Estimates, from a fitted model

For each compound: ML-estimated average atomic volume [Å³]; ML-estimated fusion temperature [kelvin]; ML-estimated room-temperature thermal conductivity [W/mK]; ML-estimated enthalpy of formation from the elements [eV/atom]
AlK₃Ge₂O₇ | 15.53 1393 1.96 -2.4
BaPdF6 | 14.28 905 1.43 -2.5
Ba₅H₁₂Ir₃O₆F₂₂ | 12.29 745 1.25 -2.3
CsS₂ | 34.1 718 0.77 -0.9
Na₁₀GaN₂OF₅ | 14.24 1071 2.28 -1.8
ZnNaBO₃ (C2/c) | 11.19 1266 2.68 -2.3
CeAs₂H₂O₆ | 13.51 939 2.15 -1.9
Cu₂RhPO₆ | 11.27 1318 3.79 -1.4
K₂Si₂Se₅ (C2/c) | 29.4 818 1.06 -1.0
Si₆N₅Br | 14.53 1686 17.7 -1.0
ZnRbSiO₃F | 15.28 1351 1.76 -2.7
Ba2H2S2O7 | 14.14 1013 1.82 -2.1
Rb₂SnCu₃H₁₁.₇₆O₀.₂₄ | 13.24 500 1.11 -0.08
LaAlSe2O | 20.9 1512 1.79 -2.3
AgCu3TiTe4 | 24.4 1099 1.16 -0.35
HoClS | 25.9 1531 2.40 -2.5
Cs₂H₄TaO₆ | 14.64 778 0.76 -1.9
Pd₂Be₃KF₁₁ | 13.21 931 2.49 -2.8
Al₃NiNd | 18.21 1478 23.1 -0.61
GeZn₄C₁₃O₁₃ | 14.23 924 3.38 -0.9
BiRb₃Te₃ | 43.9 928 0.52 -0.9
Cu₁.₈₃Mn₀.₄Fe₀.₇₇B₀.₉₆As₀.₀₄O₅ | 10.33 1275 3.98 -1.6
Bi2W4SO14 | 14.12 1128 1.61 -1.9
Ir₅Ti₃ | 14.64 2252 16.1 -0.77